Machine-learning estimates, not calculations

compound & theory & work per unit area to separate the interface into two free surfaces [J m⁻²] \\
\hline
orthorhombic PtGeSe(010) deposited on cubic BaSnO$_3$(100) & ML-r2SCAN+rVV10 & 0.62 \\
trigonal Sb$_2$Te(0001) deposited on MgCu2-type HfMo$_2$(100) & ML-r2SCAN+rVV10 & 2.93 \\